Estimated by a model fitted to DFT

ML-predicted HSE06 gives Cu in an interstitial position complexed with Cu in an interstitial position (Cu(i)–Cu(i)) in α-alumina (space group No. 167) (remark: shallow levels aren't counted) a (0/2-) thermodynamic transition level below the conduction band edge of 0.37 eV. ML-predicted HSE06 gives Fe in an interstitial position complexed with an O self-interstitial (Fe(i)–O(i)) in o-hafnium oxide (space group No. 29) (remark: shallow levels aren't counted) a (2-/4-) thermodynamic transition level below the conduction band edge of 0.54 eV. ML-predicted HSE06 predicts that a Pd substitutional complexed with vanadium in an interstitial position in diamond cubic silicon (remark: shallow levels aren't counted) has a (0/-) thermodynamic transition level below the conduction band edge of 0.21 eV. ML-predicted HSE06 gives interstitial Be next to interstitial Be in wurtzite GaN (space group P63mc) (remark: shallow levels aren't counted) a (2+/+) thermodynamic transition level below the conduction band edge of 0.16 eV. estimated HSE06 gives Mg on Zr's site next to interstitial H in HfZrO4 (space group Pc) (an ordered alloy) (remark: shallow levels aren't counted) a (+/-) thermodynamic transition level below the conduction band edge of 4.61 eV. ML-HSE06 gives Au substituting for Si complexed with Bi substituting for C (Au(Si)–Bi(C)) in 4H-silicon carbide (remark: shallow levels aren't counted) a (2+/+) thermodynamic transition level below the conduction band edge of 2.95 eV. surrogate HSE06 gives B on Ga's site next to K on Zn's site in InGaZnO4 (space group P2/m) (an ordered alloy) (remark: shallow levels aren't counted) a (2+/+) thermodynamic transition level below the conduction band edge of 2.95 eV. surrogate HSE06 predicts that Li substituting for Si complexed with an O vacancy (Li(Si)–V(O)) in alpha-quartz silica (remark: shallow levels aren't counted) has a (-/2-) thermodynamic transition level below the conduction band edge of 2.43 eV. ML-predicted HSE06 predicts that Y substituting for Zr complexed with Ni in an interstitial position (Y(Zr)–Ni(i)) in m-zirconia (remark: shallow levels aren't counted) has a (-/2-) thermodynamic transition level below the conduction band edge of 0.06 eV. ML-HSE06 gives Al substituting for Mg complexed with F in an interstitial position (Al(Mg)–F(i)) in B1 magnesium oxide (remark: shallow levels aren't counted) a (+/0) thermodynamic transition level below the conduction band edge of 5.85 eV. estimated HSE06 predicts that Be substituting for Si complexed with Mg substituting for Si (Be(Si)–Mg(Si)) in beta-silicon nitride (remark: shallow levels aren't counted) has a (2-/3-) thermodynamic transition level below the conduction band edge of 3.6 eV. ML-estimated HSE06 gives B on N's site next to Br on N's site in h-BN (space group P63/mmc) (remark: shallow levels aren't counted) a (0/-) thermodynamic transition level below the conduction band edge of 0.75 eV.